Crystal	Functional	Remark	Electron Schottky barrier [eV]
VS2–WS2 monolayer interface	ML-r²SCAN+rVV10 with HSE06 band edges	this method failed a lab check	1.66
Os(10-10)–MoSi2N4 monolayer interface	ML-r²SCAN+rVV10 with HSE06 band edges	this method failed a lab check	0.49
1T-TaSe2–ZrSe2 monolayer interface	ML-r²SCAN+rVV10 with HSE06 band edges	this method failed a lab check	0.26
monolayer Sb2Te3 on CuZn(110)	ML-r²SCAN+rVV10 with HSE06 band edges	this method failed a lab check	-0.29
ZrSiS–α-In2Se3 monolayer (tetrahedral In down) interface	ML-r²SCAN+rVV10 with HSE06 band edges	this method failed a lab check	0.77
Sn(100)–HfSe2 monolayer interface	ML-r²SCAN+rVV10 with HSE06 band edges	this method failed a lab check	0.23
Ca2N–GaSe monolayer interface	ML-r²SCAN+rVV10 with HSE06 band edges	this method failed a lab check	0.59
monolayer MoSSe (S side down) on Cu3Au(111)	ML-r²SCAN+rVV10 with HSE06 band edges	this method failed a lab check	0.39
Ti3C2Cl2–SnSe monolayer interface	ML-r²SCAN+rVV10 with HSE06 band edges	this method failed a lab check	1.31
Au(111)–HfS2 monolayer interface	ML-r²SCAN+rVV10 with HSE06 band edges	this method failed a lab check	0.31
monolayer GaS on ZrSiS	ML-r²SCAN+rVV10 with HSE06 band edges	this method failed a lab check	1.28
ZrSiTe–MoTe2 monolayer interface	ML-r²SCAN+rVV10 with HSE06 band edges	this method failed a lab check	1.17